# ML estimates for possibly hypothetical materials (not simulated directly)

Calculations on a vanadium-on-Hf substitution in hafnium(IV) sulfide (P-3m1) with ML-r2SCAN+rVV10 with HSE06 band edges (remark: further charges may be stable) yield a transition level above valence band (0/-1) of 0.7 eV. Calculations on LaGdGa2O6 (Pm-3m) with ML-hybrid DFT (HSE06) (remark: without LO-TO splitting) yield a top optical phonon of 715 cm⁻¹. Calculations on K4Ag4SnP2Cl18 (R-3) with ML-r2SCAN+rVV10 yield a hole mass of 3.0 m_e. Calculations on Tl6SF4 (P4/mnc) with ML-r2SCAN+rVV10 yield an estimated band gap of 1.4 eV. Calculations on glassy lanthanum zirconium hafnium silicon oxide (La0.51Zr0.27Hf0.16Si0.06O1.745) with ML-r2SCAN+rVV10 (remark: a learned potential made the glass) yield a density of 6.3 g/cm³. With ML-r2SCAN+rVV10, we obtain for c-BN(110) with a TiAlN2(001) [rock salt (100)] overlayer (remark: this method failed a lab check) a work of separation of 1.6 J/m². Calculations on P41212 Ti5Si4(100) on P3121 GeO2(10-10) with ML-r2SCAN+rVV10 (remark: this method failed a lab check) yield a work of separation of 3.4 J/m². Calculations on SrMnH4 (P4/nbm) with ML-r2SCAN+U yield an energy of formation of -0.4 eV per atom.